{"formula": "Ca2Ag2Ga3", "sg": "F-43m", "xc": "ML-r2SCAN", "absorptive part of the interband relative permittivity at 0.5 eV": 58}
{"formula": "Sc4Hf3O12", "sg": "P-1", "case": "at 300 K", "xc": "ML-r2SCAN", "lattice component of thermal conductivity (κ_l) [W m⁻¹ K⁻¹]": 3.11}
{"formula": "Fe₄ZrIn", "sg": "F-43m", "xc": "ML-r2SCAN", "optical dielectric constant (imaginary part, 633 nm)": 23.4}
{"formula": "Ti₈Mg₂Ni₃", "sg": "Cmmm", "xc": "ML-r2SCAN", "absorptive part of the interband relative permittivity at 5 eV": 7.51}
{"formula": "W₅SnCo₆Nb₂", "sg": "Pmm2", "xc": "ML-r2SCAN", "real part of the dielectric constant at a wavelength of 633 nm": 6.3}
{"formula": "Co₂YScC₂", "sg": "P-4m2", "xc": "ML-r2SCAN", "ferromagnetic stabilization energy relative to the lowest competing magnetic order [meV per magnetic atom]": -54}
{"formula": "Ra8Li3GaOs4O24", "sg": "P1", "xc": "ML-r2SCAN", "absorptive part of the interband relative permittivity at 3 eV": 2.50}
{"formula": "ScGa5Zn4", "sg": "Amm2", "xc": "ML-r2SCAN", "density [g cm⁻³]": 6.54}
{"formula": "V6In5Ga", "sg": "Immm", "xc": "ML-r2SCAN", "reflectance (λ = 550 nm) [%]": 51.4}
{"formula": "SrGaBO4", "sg": "C2/m", "xc": "ML-r2SCAN", "r²SCAN energy gap without spin-orbit interaction [eV]": 4.42}
{"formula": "ordered MgTe₀.₈S₀.₂", "sg": "Immm", "case": "point defect Teᵢ, defect formation energy minimized over growth conditions", "xc": "ML-r2SCAN with HSE06 band edges", "remark": "further charges may be stable", "E_f(q = 0, E_F = E_VBM) [eV]": 2.28}
{"formula": "W₅Sn₇Ta₂Gd₃", "sg": "P-6m2", "xc": "ML-r2SCAN", "reflectance (λ = 450 nm) [%]": 48.3}